In₀.₃₇₅Ga₀.₆₂₅As₀.₅₆₂₅Sb₀.₄₃₇₅/Hg₀.₁₈₇₅Mg₀.₈₁₂₅S interface on a (001) AlSb substrate | ML-HSE06 + SOC (remark: this method failed a lab check) | hole barrier from the first layer into the second 1.81 eV
Zn₀.₅Cd₀.₅Se/GaAs₀.₅Sb₀.₅ interface on a (001) AlAs substrate | ML-HSE06 + SOC (remark: this method failed a lab check) | hole barrier from the first layer into the second -1.36 eV
AlP0.4375Sb0.5625/Al0.3125Ga0.6875As0.875P0.125 on In0.625Al0.375P(001) | ML-HSE06 + SOC (remark: this method failed a lab check) | hole barrier from the first layer into the second 0.23 eV
GaAs₀.₈₁₂₅P₀.₁₈₇₅/Al₀.₁₂₅Ga₀.₈₇₅P interface on a (001) Al₀.₂₅Ga₀.₇₅As substrate | ML-HSE06 + SOC (remark: this method failed a lab check) | hole barrier from the first layer into the second 0.30 eV
AlAs₀.₈₇₅P₀.₁₂₅/Zn₀.₅₆₂₅Cd₀.₃₁₂₅Mg₀.₁₂₅S₀.₃₁₂₅Se₀.₄₃₇₅Te₀.₂₅ interface on a (001) InP substrate | ML-HSE06 + SOC (remark: this method failed a lab check) | hole barrier from the first layer into the second 0.34 eV
Al₀.₉₃₇₅Ga₀.₀₆₂₅As₀.₃₇₅Sb₀.₆₂₅/MgTe interface on a (001) CdTe substrate | ML-HSE06 + SOC (remark: this method failed a lab check) | hole barrier from the first layer into the second 1.26 eV
In₀.₄₃₇₅Ga₀.₅₆₂₅As₀.₄₃₇₅Sb₀.₅₆₂₅/Hg₀.₃₁₂₅Cd₀.₆₈₇₅Se interface on a (001) In₀.₈₇₅Al₀.₁₂₅As substrate | ML-HSE06 + SOC (remark: this method failed a lab check) | hole barrier from the first layer into the second 0.94 eV
In₀.₇₅Ga₀.₂₅As₀.₈₁₂₅Sb₀.₁₈₇₅/AlSb interface on a (001) GaSb substrate | ML-HSE06 + SOC (remark: this method failed a lab check) | hole barrier from the first layer into the second 0.01 eV
In0.75Al0.25As0.375Sb0.625/In0.6875Al0.3125As0.1875Sb0.8125 on InP(001) | ML-HSE06 + SOC (remark: this method failed a lab check) | hole barrier from the first layer into the second -0.13 eV
In₀.₃₇₅Ga₀.₆₂₅As₀.₄₃₇₅P₀.₅₆₂₅/Zn₀.₆₈₇₅Cd₀.₃₁₂₅S₀.₃₇₅Se₀.₆₂₅ interface on a (001) GaP substrate | ML-HSE06 + SOC (remark: this method failed a lab check) | hole barrier from the first layer into the second 0.86 eV
Al₀.₅Ga₀.₅As₀.₃₁₂₅P₀.₆₈₇₅/GaAs₀.₁₂₅P₀.₈₇₅ interface on a (110) GaP substrate | ML-HSE06 + SOC (remark: this method failed a lab check) | hole barrier from the first layer into the second -0.11 eV
In₀.₀₆₂₅Al₀.₉₃₇₅As₀.₅P₀.₅/AlSb interface on a (001) GaAs substrate | ML-HSE06 + SOC (remark: this method failed a lab check) | hole barrier from the first layer into the second -1.43 eV
Zn₀.₂₅Cd₀.₇₅Se/In₀.₅Al₀.₅As interface on a (001) AlAs substrate | ML-HSE06 + SOC (remark: this method failed a lab check) | hole barrier from the first layer into the second -0.58 eV
CdSe0.3125Te0.6875/Cd0.875Mg0.125Se0.1875Te0.8125 on CdTe(001) | ML-HSE06 + SOC (remark: this method failed a lab check) | hole barrier from the first layer into the second 0.04 eV
GaAs₀.₁₈₇₅Sb₀.₈₁₂₅/GaAs interface on a (001) InP substrate | ML-HSE06 + SOC (remark: this method failed a lab check) | hole barrier from the first layer into the second 0.51 eV
Si₀.₀₉₃₇₅Ge₀.₉₀₆₂₅/Si₀.₂₅Ge₀.₇₅ interface on a (001) Si substrate | ML-HSE06 + SOC (remark: this method failed a lab check) | hole barrier from the first layer into the second 0.17 eV